Estimates from a network trained on simulations (not calculations)

ML-HSE06 hybrid DFT predicts that lithium replacing magnesium (Li_Mg) in AgMg2AlTe4 in I-42m (remark: further charges may be stable) has a (0/-1) CTL above the VBM of 0.27 eV.
ML-r2SCAN+rVV10 with HSE06 band edges predicts that boron replacing selenium (B_Se) in CdSe in P63mc (remark: further charges may be stable) has a (0/-1) CTL above the VBM of 0.80 eV.
ML-DD-RSH-CAM gives N on O's site in Pb2(BO3)Br in P321 (remark: further charges may be stable) a (0/-1) CTL above the VBM of 2.26 eV.
ML-r2SCAN with HSE06 band edges predicts that nitrogen replacing oxygen (N_O) in barylite-1O (BaBe2Si2O7) (remark: further charges may be stable) has a (0/-1) CTL above the VBM of 2.75 eV.
ML-r2SCAN+rVV10 with HSE06 band edges predicts that fluorine replacing sulfur (F_S) in SiS2 in P21/c (remark: further charges may be stable) has a (0/-1) CTL above the VBM of 2.69 eV.
ML-r2SCAN with HSE06 band edges gives magnesium replacing gallium (Mg_Ga) in GaAlN2 in P3m1 (remark: further charges may be stable) a (0/-1) CTL above the VBM of 0.67 eV.
ML-HSE06 hybrid DFT gives antisite copper on the strontium sublattice (Cu_Sr) in SrCuP in P63/mmc (remark: further charges may be stable) a (0/-1) CTL above the VBM of 0.02 eV.
ML-HSE06 hybrid DFT predicts that magnesium replacing lanthanum (Mg_La) in alpha-LaB3O6 (remark: further charges may be stable) has a (0/-1) CTL above the VBM of 0.87 eV.
ML-r2SCAN+rVV10 with HSE06 band edges predicts that a vacant silver site (Va_Ag) in Ag2Bi2TeSe3 in C2 (remark: further charges may be stable) has a (0/-1) CTL above the VBM of 0.00 eV.
ML-r2SCAN with HSE06 band edges predicts that gallium replacing germanium (Ga_Ge) in Ge7Si9 in Pm (remark: further charges may be stable) has a (0/-1) CTL above the VBM of 0.01 eV.
ML-r2SCAN with HSE06 band edges gives aluminum replacing germanium (Al_Ge) in BaSi2-type BaGe2 (remark: further charges may be stable) a (0/-1) CTL above the VBM of 0.30 eV.
ML-r2SCAN with HSE06 band edges predicts that a vacant arsenic site (Va_As) in BeZnGe2As4 in I-4 (remark: further charges may be stable) has a (0/-1) CTL above the VBM of 0.44 eV.
ML-HSE06 hybrid DFT gives a vacant copper site (Va_Cu) in Cu6Zr3As4Se12 in C2 (remark: further charges may be stable) a (0/-1) CTL above the VBM of 0.03 eV.
ML-DD-RSH-CAM predicts that a vacant sulfur site (Va_S) in Zn4MgS5 in I-4m2 (remark: further charges may be stable) has a (0/-1) CTL above the VBM of 3.79 eV.
ML-HSE06 hybrid DFT predicts that antisite oxygen on the ruthenium sublattice (O_Ru) in BaRuO5 in R-3c (remark: further charges may be stable) has a (0/-1) CTL above the VBM of 1.90 eV.
ML-r2SCAN with HSE06 band edges predicts that fluorine replacing oxygen (F_O) in Sr2NiO2Br in R-3m (remark: further charges may be stable) has a (0/-1) CTL above the VBM of 2.53 eV.
ML-DD-RSH-CAM predicts that a vacant tantalum site (Va_Ta) in Sr3Ta6Sn4O26 in P-62m (remark: further charges may be stable) has a (0/-1) CTL above the VBM of 2.89 eV.
ML-r2SCAN with HSE06 band edges predicts that a vacant silver site (Va_Ag) in AgCd2GaTe4 in I-42m (remark: further charges may be stable) has a (0/-1) CTL above the VBM of 0.03 eV.
ML-r2SCAN+rVV10 with HSE06 band edges predicts that interstitial Se in Li3NbSe4 in P-43m (remark: further charges may be stable) has a (0/-1) CTL above the VBM of 2.65 eV.
ML-HSE06 hybrid DFT predicts that S on Be's site in Mg4BeS5 in I-4m2 (remark: further charges may be stable) has a (0/-1) CTL above the VBM of 2.36 eV.
ML-r2SCAN with HSE06 band edges predicts that Li on Cd's site in CdF2 in Fm-3m (remark: further charges may be stable) has a (0/-1) CTL above the VBM of 1.85 eV.
ML-HSE06 hybrid DFT predicts that nitrogen replacing oxygen (N_O) in Bi2SiO5 in Cmc21 (remark: further charges may be stable) has a (0/-1) CTL above the VBM of 1.35 eV.
ML-r2SCAN with HSE06 band edges predicts that nitrogen replacing oxygen (N_O) in Bi6Pb3TeO18 in P1 (remark: further charges may be stable) has a (0/-1) CTL above the VBM of 1.19 eV.
ML-r2SCAN+rVV10 with HSE06 band edges predicts that antimony replacing germanium (Sb_Ge) in Ba2GeTe2Se2 in P21/m (remark: further charges may be stable) has a (0/-1) CTL above the VBM of 0.81 eV.
ML-r2SCAN with HSE06 band edges gives magnesium replacing aluminum (Mg_Al) in SrAl2O4 in P63 (remark: further charges may be stable) a (0/-1) CTL above the VBM of 1.67 eV.
ML-r2SCAN with HSE06 band edges predicts that cobalt replacing zinc (Co_Zn) in ZnIn2O4 in Fd-3m (remark: further charges may be stable) has a (0/-1) CTL above the VBM of 3.69 eV.
ML-DD-RSH-CAM predicts that nitrogen replacing tellurium (N_Te) in GaTe in P63/mmc (remark: further charges may be stable) has a (0/-1) CTL above the VBM of 0.05 eV.
ML-r2SCAN with HSE06 band edges predicts that aluminum replacing zinc (Al_Zn) in Ba2ZnS3 in Pnma (remark: further charges may be stable) has a (0/-1) CTL above the VBM of 2.93 eV.
ML-HSE06 hybrid DFT predicts that H vacancy in Na2PtH6 in Fm-3m (remark: further charges may be stable) has a (0/-1) CTL above the VBM of 3.85 eV.
ML-r2SCAN+rVV10 with HSE06 band edges gives oxygen replacing sulfur (O_S) in Ta2Al4S7 in P-6m2 (remark: further charges may be stable) a (0/-1) CTL above the VBM of 1.29 eV.
ML-HSE06 hybrid DFT predicts that the hafnium self-interstitial (Hf_i) in HfGe2N4 in P4122 (remark: further charges may be stable) has a (0/-1) CTL above the VBM of 2.27 eV.
ML-r2SCAN with HSE06 band edges gives Sn on Ti's site in Ti6Sn7O26 in C2/c (remark: further charges may be stable) a (0/-1) CTL above the VBM of 3.81 eV.